# Surrogate-model predictions for real and hypothetical materials

With ML-r2SCAN+rVV10 with HSE06 band edges, we obtain for Cr(110)/KCl(001) an n-SBH of 1.82 eV. With ML-r2SCAN+rVV10 with HSE06 band edges, we obtain for Zn(0001)/ThO2(111) an n-SBH of 2.39 eV. Calculations on Al(111) on BaF2(111) (fluorite structure) with ML-r2SCAN+rVV10 with HSE06 band edges yield an n-SBH of 2.30 eV. Calculations on V(110)/LiAlO2(100) with ML-r2SCAN+rVV10 with HSE06 band edges yield an n-SBH of 1.95 eV. With ML-r2SCAN+rVV10 with HSE06 band edges, we obtain for Cu(001)/Zr-ended SrZrO3(101) an n-SBH of 1.90 eV. Calculations on CuZn(110)/CaO(001) with ML-r2SCAN+rVV10 with HSE06 band edges yield an n-SBH of 2.93 eV. With ML-r2SCAN+rVV10 with HSE06 band edges, we obtain for Ir(111)/MgWO4(−111) an n-SBH of 1.30 eV. With ML-r2SCAN+rVV10 with HSE06 band edges, we obtain for Rh(111) on Ga2O3(01−12) (corundum structure) an n-SBH of 1.68 eV. With ML-r2SCAN+rVV10 with HSE06 band edges, we obtain for NiAl(110)/Ta2O5(111) an n-SBH of 0.85 eV. With ML-r2SCAN+rVV10 with HSE06 band edges, we obtain for Pt(111)/diamond-structured C(111) an n-SBH of 3.94 eV. Calculations on Ir(001)/LiTaO3(10−10) with ML-r2SCAN+rVV10 with HSE06 band edges yield an n-SBH of 1.91 eV. With ML-r2SCAN+rVV10 with HSE06 band edges, we obtain for CuZn(110)/baddeleyite-structured ZrO2(−111) an n-SBH of 1.48 eV. Calculations on W(110)/ZnO(11−20) with ML-r2SCAN+rVV10 with HSE06 band edges yield an n-SBH of -0.21 eV. Calculations on CoAl(110)/Sr-ended SrHfO3(101) with ML-r2SCAN+rVV10 with HSE06 band edges yield an n-SBH of 2.28 eV. Calculations on Mg(0001) on Nb2O5(100) (B-type pentoxide structure) with ML-r2SCAN+rVV10 with HSE06 band edges yield an n-SBH of 0.29 eV. With ML-r2SCAN+rVV10 with HSE06 band edges, we obtain for Sb(0001)/HfSiO4(100) an n-SBH of 2.67 eV.